Surrogate-model predictions

crystal	theory	remark	result
trigonal SiO2(01-11)/rhombohedral LiCoO2(0001) stack	ML-r²SCAN+rVV10	-	work of interfacial separation 1.3 J/m2
trigonal TiTe$_2$(0001) on rhombohedral GaF$_3$(0001)	ML-r²SCAN+rVV10	this method failed a lab check: work of separation	work of interfacial separation 0.2 J/m2
fcc Pb(100) on cubic RbF(100)	ML-r²SCAN+rVV10	this method failed a lab check: work of separation	work of interfacial separation 0.2 J/m2
orthorhombic YGe$_3$(001) on bcc V(100)	ML-r²SCAN+rVV10	-	work of interfacial separation 3.1 J/m2
tetragonal Ta$_2$B(001) on tetragonal Hf$_3$Ge$_2$(100)	ML-r²SCAN+rVV10	-	work of interfacial separation 3.8 J/m2
rhombohedral BaSnF6(10-10)/rhombohedral BaTiF6(10-10) stack	ML-r²SCAN+rVV10	-	work of interfacial separation 0.9 J/m2
fluorite ThO$_2$(110) on tetragonal AlInP$_2$(001) [zincblende (100)]	ML-r²SCAN+rVV10	-	work of interfacial separation 1.2 J/m2
A15 Cr$_3$Si(100) on hexagonal Nb$_2$AlC(0001)	ML-r²SCAN+rVV10	-	work of interfacial separation 5.1 J/m2
cubic YSb(100) on tetragonal ZrAl$_3$(001)	ML-r²SCAN+rVV10	-	work of interfacial separation 1.4 J/m2
trigonal Ni$_2$In$_3$(10$\bar{1}$0) on cubic AlAs(110)	ML-r²SCAN+rVV10	this method failed a lab check: work of separation	work of interfacial separation 1.4 J/m2
Fm-3m HfB12(111) on R-3c InF3(0001)	ML-r²SCAN+rVV10	this method failed a lab check: work of separation	work of interfacial separation 1.4 J/m2
β-Ta$_2$N(10$\bar{1}$0) on rhombohedral LiPb(01$\bar{1}$2)	ML-r²SCAN+rVV10	-	work of interfacial separation 2.2 J/m2
cubic FeNi$_3$(110) on tetragonal Nb$_3$B$_2$(100)	ML-r²SCAN+rVV10	-	work of interfacial separation 4.4 J/m2
Cu(001) on MoO3(100) (molybdite structure)	ML-r²SCAN+rVV10	this method failed a lab check: a work of adhesion's change between two substrates	work of separation (WoS) 1.1 J/m2
cubic NbC(100) on tetragonal K$_2$HgO$_2$(001)	ML-r²SCAN+rVV10	this method failed a lab check: work of separation	work of interfacial separation 0.4 J/m2
monoclinic MgV$_2$O$_6$(10$\bar{1}$) on cubic GaP(110)	ML-r²SCAN+rVV10	-	work of interfacial separation 0.4 J/m2
B2 HoRh(110) on rhombohedral KNdTe$_2$(0001)	ML-r²SCAN+rVV10	this method failed a lab check: work of separation	work of interfacial separation 0.3 J/m2
hexagonal Nb$_2$AlC(0001) on L10 NbIr(110)	ML-r²SCAN+rVV10	-	work of interfacial separation 5.4 J/m2
P41212 SiO2(101) on I4/mmm Ba2ZrO4(001)	ML-r²SCAN+rVV10	-	work of interfacial separation 2.5 J/m2
trigonal CaMg$_2$Bi$_2$(0001) on tetragonal Rb$_2$HgO$_2$(101)	ML-r²SCAN+rVV10	-	work of interfacial separation 0.7 J/m2
tetragonal MoO$_2$(101) on hexagonal NiSb(10$\bar{1}$0)	ML-r²SCAN+rVV10	-	work of interfacial separation 1.2 J/m2
hexagonal TaSi$_2$(10$\bar{1}$0) on tetragonal HfH$_2$(112)	ML-r²SCAN+rVV10	-	work of interfacial separation 3.6 J/m2
L12 VIr$_3$(111) on monoclinic InTaO$_4$(010)	ML-r²SCAN+rVV10	this method failed a lab check: work of separation	work of interfacial separation 2 J/m2
trigonal Ni$_2$In$_3$(0001) on cubic Ni$_3$Ge(111)	ML-r²SCAN+rVV10	-	work of interfacial separation 2.4 J/m2